ML estimates for possibly hypothetical materials

hexagonal Ru(10-10)/cubic KMgF3(100) stack, coincidence cell 2 | ML-r²SCAN+rVV10 with HSE06 band edges (remark: this method failed a lab check) | φBn: 4.2 eV